Learned estimates of DFT results for possibly hypothetical materials:

ML-r²SCAN+rVV10 with HSE06 band edges predicts that Pb(111) bonded to GeO2(110) (rutile type) has a barrier height Φ_Bn of 0.34 eV.
ML-r²SCAN+rVV10 with HSE06 band edges predicts that Cu(001) on TiO2(110) (rutile structure) has a barrier height Φ_Bn of 0.46 eV.
ML-r²SCAN+rVV10 with HSE06 band edges gives CoAl(110) on ZnO(11−20) (wurtzite structure) a barrier height Φ_Bn of -0.10 eV.
ML-r²SCAN+rVV10 with HSE06 band edges gives Ni(111) bonded to fluorite-structured CaF2(111) a barrier height Φ_Bn of 3.82 eV.